Machine-learning estimates, not calculations

With ML-estimated HSE06 hybrid DFT, we obtain for a Ti substitutional on Hf adjacent to a P substitutional on Hf in monoclinic hafnium dioxide (remark: shallow levels aren't counted) a (2-/4-) level's depth below the conduction band minimum of 0.44 eV.